Machine-learning estimates, not calculations

* cubic NbO(100)/orthorhombic Ba2ZnAs2(010): ML-r2SCAN+rVV10 (remark: this method failed a lab check: work of separation) W_sep 1.1 J/m2
* I-42m Cu2CdGeTe4(001) on F-43m CuI(110): ML-r2SCAN+rVV10 W_sep 0.3 J/m2
* cubic HoTl(100)/cubic ZrMo2(110): ML-r2SCAN+rVV10 W_sep 3.5 J/m2
* orthorhombic Cu3Ge(100)/orthorhombic YGe3(010): ML-r2SCAN+rVV10 W_sep 2.3 J/m2
* Pm-3m ThTe(110) on R-3c LaCuO3(10-14): ML-r2SCAN+rVV10 W_sep 5.9 J/m2
* R-3c Ga2O3(01-12) on R-3 ZnSnF6(01-12): ML-r2SCAN+rVV10 W_sep 1 J/m2
* B1 NaH(100)/tetragonal Dy2O2Te(101): ML-r2SCAN+rVV10 W_sep 0.5 J/m2
* I41/a CaMoO4(101) on I41/a SrMoO4(101): ML-r2SCAN+rVV10 W_sep 1.2 J/m2
* Ta(110)/Y2SiO5(−111): ML-r2SCAN+rVV10 (remark: this method failed a lab check: a work of adhesion's change between two substrates) W_sep 1.6 J/m2
* tetragonal ZrH2(101)/low-pressure Mg3BN3(10-12): ML-r2SCAN+rVV10 (remark: this method failed a lab check: work of separation) W_sep 1.9 J/m2
* half-Heusler TaRuSb(110)/rhombohedral Ca2PI(10-14): ML-r2SCAN+rVV10 W_sep 1.1 J/m2
* P-62m Pd2Ge(10-10) on Pm-3m TmAu(110): ML-r2SCAN+rVV10 W_sep 3 J/m2
* tetragonal Sr2Nb5O9(001)/rhombohedral RbDyO2(0001): ML-r2SCAN+rVV10 (remark: this method failed a lab check: work of separation) W_sep 0.4 J/m2
* monoclinic Pd5B2(100)/hexagonal PtSn(10-10): ML-r2SCAN+rVV10 W_sep 2.5 J/m2
* W(110)/Li3PO4(110): ML-r2SCAN+rVV10 (remark: this method failed a lab check: a work of adhesion's change between two substrates) W_sep 0.6 J/m2
* MgCu2-type YNi2(110)/orthorhombic FeAl6(100): ML-r2SCAN+rVV10 W_sep 3.8 J/m2
* cubic MgAg(110)/cubic ScAl3(100): ML-r2SCAN+rVV10 W_sep 2 J/m2
* Pnma TiB(101) on Pm-3n Nb3Ge(111): ML-r2SCAN+rVV10 W_sep 4.8 J/m2
* orthorhombic FeP2(101)/cubic SrO(100): ML-r2SCAN+rVV10 W_sep 0.9 J/m2
* tetragonal Zr2Si(101)/body-centered cubic V(100): ML-r2SCAN+rVV10 W_sep 3.6 J/m2
* cubic RuAl(111)/hexagonal MoC(10-10): ML-r2SCAN+rVV10 W_sep 4.8 J/m2
* rhombohedral AgScO2(01-12)/monoclinic Y2Si2O7(110): ML-r2SCAN+rVV10 W_sep 1.3 J/m2
* hexagonal MnSb(10-11)/cubic NbC(100): ML-r2SCAN+rVV10 W_sep 1.6 J/m2
* monoclinic CoGe(001)/scheelite-type SrZnF4(001): ML-r2SCAN+rVV10 (remark: this method failed a lab check: work of separation) W_sep 0.8 J/m2